Values estimated by a neural network for materials that may not exist (not first-principles results):

crystal	space group	case	method	remark	result
Cu2SnS3(010) [Cc] on top of BaSnO3(100) [Pm-3m]	-	-	ML-r2SCAN+rVV10	this method failed a lab check	work of interfacial separation 1.1 J/m2
Sn2Cu2Fe3Hf3Sc2P3	R3m	-	ML-HSE06 hybrid DFT	-	predicted electronic band gap 0.0 eV
(11-20)-oriented ordered W0.5Mo0.5B2 surface	R3m	-	ML-r2SCAN meta-GGA	-	surface energy σ 3.2 J/m2
a-Ga–Ge–Se (8 at.% Ga, 37 at.% Ge and 55 at.% Se)	-	-	ML-HSE06 hybrid DFT	a learned potential made the glass	predicted electronic gap not counting tail states 2.0 eV
amorphous Zr53Fe47 oxide	-	-	ML-r2SCAN+rVV10	a learned potential made the glass	ΔEf -3.1 eV/atom
TiGa3(112) [I4/mmm] deposited on MgS(110) [F-43m], coincidence cell 2	-	-	ML-r2SCAN+rVV10 with HSE06 band edges	this method failed a lab check	n-type SBH 1.6 eV
Ag2ScInO4	P-3m1	N on O's site	ML-r2SCAN with HSE06 band edges	further charges may be stable	(−1/0) CTL above the VBM 0.9 eV
single-layer BiOI on a Zn(0001) electrode	-	-	ML-r2SCAN+rVV10	-	unrelaxed interfacial cleavage energy 0.3 J/m2